Surrogate-model predictions

SiC, 0 state of the interstitial Mn atom, 3C
functional: estimated r2SCAN
rate-limiting migration barrier: 2.44 eV

C, C-site Fe with an adjacent C vacancy carrying total charge -2, diamond-cubic
functional: ML-r2SCAN
migration energy: 7.27 eV